Machine-learning estimates for known or invented materials

Within ML-r²SCAN with HSE06's shift, amorphous germanium-tellurium-selenium (6 at.% Ge, 65 at.% Te and 29 at.% Se) (remark: a learned potential made the glass; this method failed a lab check) is found to have an estimated optical band gap (Tauc) of 0.7 eV.
Within ML-DFT (r2SCAN), Rh3Sn2Ge [P-62m] is found to have an elastic shear modulus of 66 GPa.
the sodium(110)/calcium oxide (110) interface was studied in ML-r²SCAN+rVV10 (remark: this method failed a lab check), where its work of separation (WoS) equals 0.9 J m-2.
Si on B's site in BN [P63mc] was studied in ML-PBE0 (remark: further charges may be stable), where its donor level (+/0) above E_v equals 6.1 eV.
LaSbO4 [P21/c] was studied in ML-DFT (r2SCAN), where its electron effective mass m* equals 0.6 m₀.
Within ML-r²SCAN+rVV10 with HSE06 band edges, a titanium disulfide (0001)/potassium bromate (11-20) stack is found to have a band offset VBM(TiS2) − VBM(KBrO3) of 1.2 eV.
Within ML-DD-r²SCANH with spin-orbit coupling, Cu2Mg2Zn2GeS7 [P-1] is found to have an estimated electronic band gap of 2.5 eV.
Within ML-HSE06 with spin-orbit coupling where it matters, over all directions, Li2Mg3SnP4 [P-3m1] is found to have an electron effective mass m* of 0.3 m₀.
Within ML-hybrid DFT (HSE06), amorphous Ta26.5La7.5O42.9N23.1 (remark: a learned potential made the glass) is found to have an estimated gap with tail states of 3.4 eV.
Cr2(TiN2)3 [R-3c] was studied in ML-r²SCAN and HSE06, where its static dielectric constant equals 63.
a strontium disulfide (112)/tetraindium tritelluride (010) stack was studied in ML-r²SCAN+rVV10 with HSE06 band edges, where its band offset VBM(SrS2) − VBM(In4Te3) equals -0.7 eV.
Within ML-DFT (r2SCAN), the (001) surface of InTi2Te4 [P2/m] is found to have a r2SCAN-calculated adsorption energy E_ads for CO of -0.3 eV.
Within ML-DFT (r2SCAN), Sr6Si2H5C8N3 [P21/c] is found to have a r2SCAN high-frequency relative permittivity of 4.7.
Within ML-DFT (r2SCAN), Ba6Pt2Te [P-31m] is found to have an ω_p of 1.7 eV.
Interstitial Cl in Be3Si3B2N8 [Pc] was studied in an ML model of the study of a defect (r²SCAN, against HSE06's band edges) (remark: further charges may be stable), where its mid-gap defect formation energy in the most favourable chemical-potential limit equals 8.7 eV.
Within ML-r²SCAN+rVV10, amorphous In69Mo31 oxide (remark: a learned potential made the glass) is found to have a mass density ρ_m of 6.5 g/cm3.
the gold(001)/sodium fluoride (110) interface was studied in ML-r²SCAN+rVV10 (remark: this method failed a lab check), where its work of separation (WoS) equals 0.5 J m-2.
Within ML-DFT (r2SCAN), Li2WSe4O12 [C2/c] is found to have a r2SCAN high-frequency relative permittivity of 3.6.
Within ML-DFT (r2SCAN), BaRuOF4 [Pbcm] is found to have an electron effective mass m* of 12 m₀.
HfZn3 [I4/mmm] was studied in ML-PBEsol + spin-orbit coupling, where its bulk resistivity at room temperature equals 18 μΩ-cm.
Within ML-HSE06 + spin-orbit coupling, a HgxMg1−xTe (x = 0.6875)/CdSe1−xTex (x = 0.8125) heterostructure, (001) orientation, at the in-plane lattice constant of Zn0.375Cd0.625Te (remark: this method failed a lab check) is found to have a band offset VBM(Hg0.6875Mg0.3125Te) − VBM(CdSe0.1875Te0.8125) of 0.2 eV.
Within ML-DFT (r2SCAN), amorphous As50Ge32Sb18 (remark: a learned potential made the glass) is found to have an ε_s of 25.
Within ML-DFT (r2SCAN), a (100) slab of As2O3 [Pccn] is found to have an IP of 6.2 eV.
A (130) slab of Zn3TeSe2 [Imm2] was studied in ML-DFT (r2SCAN), where its surface energy σ equals 0.4 J m-2.